Surrogate-model predictions

ML-estimated r2SCAN+rVV10 gives Pm-3m CoAl(110) on P63/mmc Sr(0001) a work of separation of 2.11 J/m². ML-estimated r2SCAN+rVV10 gives a cubic ZrRu(110)/tetragonal Ca4As2O(101) junction (remark: this method failed a lab check: work of separation) a work of separation of 1.71 J/m². ML-estimated r2SCAN+rVV10 predicts that a cubic BaF2(111)/trigonal SnS2(0001) junction has a work of separation of 0.24 J/m². ML-estimated r2SCAN+rVV10 predicts that a tetragonal TiH2(101)/rock-salt KF(100) junction (remark: this method failed a lab check: work of separation) has a work of separation of 0.29 J/m². ML-estimated r2SCAN+rVV10 gives a cubic LiBr(100)/defect chalcopyrite ZnIn2Se4(100) junction a work of separation of 0.15 J/m². ML-estimated r2SCAN+rVV10 predicts that an orthorhombic Nb3B4(001)/cubic BaMoO3(100) junction has a work of separation of 3.2 J/m². ML-estimated r2SCAN+rVV10 gives P4/mmm MnGa(001) on Cmce BaB2Se6(001) (remark: this method failed a lab check: work of separation) a work of separation of 1.92 J/m². ML-estimated r2SCAN+rVV10 gives a TaN(11-20) (P-6m2)/tetragonal Sn(101) junction a work of separation of 2.55 J/m². ML-estimated r2SCAN+rVV10 gives a rhombohedral RbTmS2(10-14)/zinc-blende BeTe(110) junction a work of separation of 0.46 J/m². ML-estimated r2SCAN+rVV10 gives a tetragonal TaO2(100)/orthorhombic Zn2SnO4(100) [spinel (110)] junction (remark: this method failed a lab check: work of separation) a work of separation of 1.77 J/m². ML-estimated r2SCAN+rVV10 gives a hexagonal Mo2GaC(10-12)/trigonal HfTe2(0001) junction a work of separation of 1.18 J/m². ML-estimated r2SCAN+rVV10 predicts that a C49 ZrSi2(010)/L12 NbIr3(100) junction has a work of separation of 5.57 J/m².